Estimated by a model fitted to DFT

ML-predicted HSE06 predicts that the (Feᵢ–Nb(Hf)) defect complex in ferroelectric orthorhombic hafnium(IV) oxide has a binding energy (positive if they attract) (Nb_Hf(+1) + Fe_i(+1) → Nb_Hf–Fe_i(+2)) of 0.03 eV.
ML-estimated HSE06 predicts that the (P(Zr)–Hf(Zr)) defect complex in monoclinic zirconium(IV) oxide (No. 14) has a binding energy (positive if they attract) (between neutral defects) of 0.02 eV.
surrogate HSE06 gives the (Naᵢ–Ga(In)) defect complex in bixbyite diindium trioxide a binding energy (positive if they attract) (between neutral defects) of 0.23 eV.
ML-HSE06 gives sodium hopping between interstitial positions in bixbyite yttrium sesquioxide (No. 206) (charge state +1) a migration barrier of 1.33 eV.
surrogate HSE06 predicts that As on N's site next to a vacancy of N in wurtzite AlN (P63mc) has a binding energy (positive if they attract) (Fermi level at the valence band's top) of -1.37 eV.
ML-estimated HSE06 predicts that the (Mnᵢ–I(Si)) defect complex in elemental silicon (remark: shallow levels aren't counted) has a transition level above valence band (+1/0) of 0.79 eV.
estimated HSE06 gives the (As(N)–Ag(Ga)) defect complex in gallium mononitride a binding energy (positive if they attract) (Ag_Ga(0) + As_N(+1) → Ag_Ga–As_N(+1)) of 1.47 eV.
surrogate HSE06 predicts that the (Zr(Ga)–La(Ga)) defect complex in monoclinic gallium sesquioxide has a binding energy (positive if they attract) (La_Ga(0) + Zr_Ga(+1) → La_Ga–Zr_Ga(+1)) of 0.1 eV.
estimated r2SCAN gives fluorine hopping between interstitial positions in θ-aluminum(III) oxide (No. 12) (charge state +1) a migration barrier of 1.38 eV.
ML-HSE06 gives Al on Si's site next to Lu on C's site in 4H-SiC (P63mc) (remark: shallow levels aren't counted) a transition level above valence band (0/-1) of 2.13 eV.
ML-predicted HSE06 predicts that the (Cuᵢ–Sn(Zn)) defect complex in zinc monoxide (remark: shallow levels aren't counted) has a transition level below conduction band (+3/+1) of 0.68 eV.
ML-predicted HSE06 predicts that the (Ge(Hf)–Ag(Zr)) defect complex in ordered Hf₀.₅Zr₀.₅O₂ (No. 7) (compositionally ordered alloy) (remark: shallow levels aren't counted) has a transition level above valence band (-3/-5) of 4.65 eV.
surrogate HSE06 gives the (Cuᵢ–Nb(C)) defect complex in cubic diamond (carbon) (remark: shallow levels aren't counted) a transition level above valence band (0/-1) of 4.75 eV.
surrogate HSE06 predicts that Be on Mg's site next to F on O's site in MgO (Fm-3m) has a binding energy (positive if they attract) (Fermi level at mid-gap) of 0.49 eV.
ML-predicted HSE06 predicts that the (Crᵢ–O(N)) defect complex in c-boron nitride (remark: shallow levels aren't counted) has a transition level above valence band (+3/+2) of 1.04 eV.
ML-predicted HSE06 gives the (Niᵢ–In(Ga)) defect complex in gallium monoarsenide a binding energy (positive if they attract) (In_Ga(0) + Ni_i(+2) → In_Ga–Ni_i(+2)) of 0 eV.